Machine-learned estimates follow: all values approximate what the named method would give, and none is a calculation or measurement. Some random noise has been added.

Based on surrogate r2SCAN+rVV10, the relaxed adhesion energy (work per area to split the interface, minimized over which surface keeps the impurity) for an overlayer of Au(111) on SrMoO4(001) (scheelite structure) with B at 12.9 atoms per nm² at the buried interface (remark: this method failed a lab check: a work of adhesion's change between two substrates) is estimated at 1.0 J/m2.
With surrogate HSE06, the pairwise binding energy for a single Al interstitial paired with Se substituting for Si at nearest-neighbour distance in SiGe, ordered as zinc blende (the real alloy is random) (remark: all defects neutral) is 1.5 eV.
For the C_i defect in the interfacial region of CoSi/SiGe(110) (remark: an idealized interface), the segregation energy expected from surrogate r2SCAN is -2.6 eV.
When the Co_i defect adjacent to substitutional Sr on the N site in Si2N2O is treated with surrogate HSE06, the binding energy (cost of moving the two defects far apart, all species neutral) is about 5.2 eV.
The table lists the surrogate r2SCAN segregation energy (minimum dopant energy over interface sites minus its energy within the semiconductor) for W at an interstitial site at the MoNi4/Si(111) interface (remark: an idealized interface) as about -3.7 eV.
Modelling NiSi (MnP type) on Ge(001) with Ru at an interstitial site at the interface (remark: an idealized interface) with surrogate r2SCAN, one finds that the segregation energy per atom (most stable interface position minus a position inside the semiconductor) is -2.91 eV.
The surrogate r2SCAN functional places the relaxed interfacial work of separation for Pt(001) on wurtzite-type ZnO(10-10) with S at a coverage of 0.55 ML between them (remark: not checked against measurements) at about 0.27 J/m2.
If surrogate r2SCAN is used for the Ta interstitial in the interfacial region of Cr (bcc)/Ge(001) (remark: an idealized interface), the resulting bulk-to-interface segregation energy is about -3.57 eV.
Entry for Si3N4(0001) (β-silicon nitride structure) coated with Re(0001), with Cl at a coverage of 0.14 ML at the boundary (remark: not checked against measurements): surrogate r2SCAN work of separation after relaxation = 2.15 J/m².
For the ZrW2 (relaxed from COD 1540828)/Si(110) interface with P at a site normally held by Si (remark: an idealized interface), the bulk-to-interface segregation energy expected from surrogate r2SCAN is about -1.5 eV.
The surrogate r2SCAN interfacial segregation energy for the amorphous SrO/SiGe(001) heterointerface hosting vanadium at an interstitial site (remark: an idealized interface; a learned potential made the glass) is -2.3 eV.
